Estimates, from a fitted model

For each compound: ML-estimated band gap [eV]; ML-estimated polycrystalline bulk modulus [GPa]; ML-estimated thermal conductivity [W/(m K)]
CdMoS₄ = 2.12 29.0 2.2
SrCe₀.₉Y₀.₁O₂.₉₇₅ = 3.79 112 3.1
LaB₂Cl₀.₄Br₀.₆O₄ = 5.91 80 3.2
ErH(WO4)2 = 4.22 126 2.6
KCu₀.₀₂In₀.₉₈Se₂ = 2.50 23.7 1.2
ZrTe₁.₂O₀.₈ = 1.02 41.3 3.9
Br₃Gd₀.₂Sc₀.₈ = 3.83 16.2 1.0
Cu1.72Ag0.2Zn0.98Ge0.18Si0.85Se4 = 1.96 71 1.2